Crystal	Symmetry	Method	K_0 [GPa]
Be2PbGeP4	I-4	ML-r²SCAN	80